* BaPdAlIn [Cmcm]: ML-r2SCAN+rVV10 predicted band gap 0.00 eV
* Ca3AlInSi2As6 [#160], (11-20) face: an ML model of the study of adsorption in HSE06+D4 (starting from r2SCAN's structures) adsorption energy of CO by HSE06+D4 -0.79 eV
* Al0.5625Ga0.4375As0.4375Sb0.5625/InP heterostructure on a (001) InP substrate: ML-HSE06 with spin–orbit coupling (remark: this method failed a lab check) hole barrier from the first layer into the second 0.67 eV
* amorphous Al0.6Sr0.4O1.3 on GaN: ML-r2SCAN with hybrid band edges (remark: a learned potential made the glass; this method failed a lab check) electron barrier 2.11 eV
* trigonal La2O3(0001) grown on thortveitite-type In2Si2O7(110): ML-r2SCAN+rVV10 with HSE06 band edges valence offset (film less substrate) 1.21 eV
* crystalline Nb3ZrN4 on an amorphous ZrO2 substrate: ML-r2SCAN meta-GGA (remark: a learned potential made the glass; this method failed a lab check) effective work function 3.58 eV
* amorphous Ta0.89Ti0.11O2.445: ML-r2SCAN with HSE06's shift (remark: a learned potential made the glass; this method failed a lab check) predicted Tauc gap 4.52 eV
* LiNd4AgO8 [#65], (111) face, from the bulk band edges: ML-r2SCAN meta-GGA (remark: 4f levels left out) ionization energy 5.74 eV